| Formula | Space group | Method | Minimum unscreened ħω_p over polarizations [eV] |
|---|---|---|---|
| Ca2Zn3In3Rh4 | R3m, no. 160 | ML-r2SCAN meta-GGA | 2.91 |
| Ta2P5 | Pnma, no. 62 | ML-r2SCAN meta-GGA | 2.16 |
| CaLa8Ni2 | C2/m | ML-r2SCAN meta-GGA | 1.88 |
| LaMgZr2 | Pmmn, no. 59 | ML-r2SCAN meta-GGA | 2.14 |
| C4Ga2Zn3 | C2/m, no. 12 | ML-r2SCAN meta-GGA | 1.31 |
| Al2Mo3Si4 | P21/c, no. 14 | ML-r2SCAN meta-GGA | 1.75 |
| NbCu6Al | P4/mmm | ML-r2SCAN meta-GGA | 3.42 |
| KCr3CuMo6S11 | Imm2, no. 44 | ML-r2SCAN meta-GGA | 0.36 |
| Zn2CuPdPt | C2/m, no. 12 | ML-r2SCAN meta-GGA | 5.77 |
| Ag3Bi2GeTe6 | C2/m, no. 12 | ML-r2SCAN meta-GGA | 2.61 |
| IrCaBi4 | P2/m | ML-r²SCAN+rVV10 | 2.53 |
| SrPdCuIn | R3m | ML-r2SCAN meta-GGA | 3.30 |